Surrogate-model predictions

Formula; Symmetry; Case; Method; Migration barrier [eV]
ZrO2; P42/nmc; Ru migration by the interstitial mechanism, tetragonal, charge +1; surrogate DFT-HSE06; 2.28